## YGaC3 (P6/mmm, hexagonal), C_i migration, path: the easiest
ML-r2SCAN on a learned potential's paths results
activation energy for migration: 0.85 eV

## SbSe3Te4 (Pm-3m, cubic), Te_i migration, path: the easiest
ML-r2SCAN+rVV10 on a learned potential's paths results
activation energy for migration: 0.25 eV

## SrLu2O4 (Cmcm, orthorhombic), oxygen vacancy diffusion, ion charge: -2, path: the easiest
ML-HSE06 on a learned potential's paths results
activation energy for migration: 1.26 eV

## Pd3Pt (P6/mmm, hexagonal), Pd_i migration, path: the easiest
ML-r2SCAN on a learned potential's paths results
activation energy for migration: 0.39 eV

## Sr2IrZn3 (Pmm2, orthorhombic), zinc vacancy diffusion, path: the easiest
ML-r2SCAN on a learned potential's paths results
activation energy for migration: 0.86 eV

## YFeCuSi2 (I-4m2, tetragonal), Si_i migration, path: the easiest
ML-r2SCAN on a learned potential's paths results
activation energy for migration: 0.63 eV

## Gd2Sn2O7 (Fd-3m), O migration by the vacancy mechanism, charge: -2, path: the easiest
ML-HSE06 on a learned potential's paths results
activation energy for migration: 0.74 eV

## YNb3O9 (Cm, monoclinic), niobium vacancy diffusion, ion charge: 3, path: the easiest
ML-r2SCAN+U on a learned potential's paths results
activation energy for migration: 2.42 eV